Estimates for ideal, clean interfaces

Fm-3m ScS(100) on Fd-3m Si(110) / estimated r²SCAN+rVV10 (remark: this method failed a lab check: work of separation) / ideal work of separation (W_sep) 1.73 J/m2
Ni3S2(10-11) [R32]/Sr2Sn(001) [Pnma] stack / estimated r²SCAN+rVV10 (remark: this method failed a lab check: work of separation) / ideal work of separation (W_sep) 1.32 J/m2
Cs2PtCl6(110) [Fm-3m]/GaAs(110) [F-43m] stack / estimated r²SCAN+rVV10 / ideal work of separation (W_sep) 0.25 J/m2
Si(100) [Fd-3m]/PtGeSe(100) [Pca2_1] stack / estimated r²SCAN+rVV10 / ideal work of separation (W_sep) 2.05 J/m2